Estimates for ideal, clean interfaces

compound, theory, remark, work of separation [J/m²]
hexagonal Zr(101̄0) grown on L10 MnPt(001), ML-estimated r2SCAN+rVV10, -, 4.1
orthorhombic MgTe₂O₅(001) grown on orthorhombic Sc₂S₃(001), ML-estimated r2SCAN+rVV10, -, 0.8
Mg(0001)/CaZrO₃(001) (orthorhombic perovskite structure) interface, ML-estimated r2SCAN+rVV10, this method failed a lab check: a work of adhesion's change between two substrates, 0.9
tetragonal TaO₂(110) grown on monoclinic Bi₂O₃(010), ML-estimated r2SCAN+rVV10, this method failed a lab check: work of separation, 1.5
cubic Ir₃Ge₇(110) grown on cubic Ti₂C(110), ML-estimated r2SCAN+rVV10, -, 4.6
I41/amd YSi2(101) on P-1 CaGe2O5(10-1), ML-estimated r2SCAN+rVV10, this method failed a lab check: work of separation, 1.8
CuAu(101)/B-ended MoB₂(0001) (rhombohedral MoB₂ structure) interface, ML-estimated r2SCAN+rVV10, "this method has passed no lab check, and failed one on pairs that react", 2.6
P6/mmm LaGa2(10-11) on P42/mnm GeO2(100), ML-estimated r2SCAN+rVV10, this method failed a lab check: work of separation, 1.5